# A fitted model's guesses for materials that may not exist (not simulated directly)

formula, method, interfacial energy [J/m²]
VNi3/diamond (111) interface, ML-r2SCAN, 3.28
VN/AlGaN2 (0001) interface, ML-r2SCAN, 0.99
TiN/4H-SiC (0001) interface, ML-r2SCAN, 1.05
V3Ir/InP (001) interface, ML-r2SCAN, 0.75
RhO2/SiGe (001) interface, ML-r2SCAN, -5.04
NbAu2/4H-SiC (0001) interface, ML-r2SCAN, 1.75
Na/BP (001) interface, ML-r2SCAN, 0.21
LaSe/diamond (001) interface, ML-r2SCAN, 4.22